# Estimates from a network trained on simulations for real and hypothetical materials

crystal; symmetry; system; functional; ionization potential [eV]
hexagonal ordered Cd0.75Zn0.25Te; P-6m2; (0001) facet, from the bulk band edges; ML-HSE; 5.55